ML estimates for real and hypothetical materials

formula; symmetry; theory; spin polarisation at Fermi level [%]
Li9Gd3HfGaSi6; R3m, #160; ML-r2SCAN; 30
Fe7Si; Pm-3, #200; ML-r2SCAN; -37
Ti2Sb2IrAuO12; P3m1, #156; ML-r2SCAN; -68
Rh6IrAu2; C2/m, #12; ML-r2SCAN; 0